A neutral oxygen monovacancy in orthorhombic antiperovskite Sr₃SiO (at the O-rich extreme) was studied in ML-r2SCAN+rVV10, where its unrelaxed defect formation energy equals 8 eV.

A neutral magnesium monovacancy in huntite (CaMg₃(CO₃)₄) (at the Mg-rich extreme) was studied in ML-DFT-r2SCAN, where its unrelaxed defect formation energy equals 10 eV.

A neutral chromium monovacancy in tetragonal Cr₅In₂P in I4/mcm (at the Cr-rich extreme) was studied in ML-DFT-r2SCAN, where its unrelaxed defect formation energy equals 0.8 eV.

Within ML-DFT-r2SCAN, a neutral Pd vacancy in ZrPd3 in P63/mmc (Pd-rich) is found to have an unrelaxed defect formation energy of 2.2 eV.

Within ML-DFT-r2SCAN, a neutral scandium monovacancy in hexagonal Sc₃AuC₂ in P6₃/mmc (at the Sc-rich extreme) is found to have an unrelaxed defect formation energy of 6 eV.

Within ML-DFT-r2SCAN, a neutral fluorine monovacancy in tetragonal KBiF₄ in I4₁/a (at the F-rich extreme) is found to have an unrelaxed defect formation energy of 5 eV.

A neutral oxygen monovacancy in orthorhombic YPO₄ in Cmcm (at the O-rich extreme) was studied in ML-DFT-r2SCAN, where its unrelaxed defect formation energy equals 6 eV.

Within ML-DFT-r2SCAN, a neutral yttrium monovacancy in hexagonal YGaGe in P6₃/mmc (at the Y-rich extreme) is found to have an unrelaxed defect formation energy of 3.0 eV.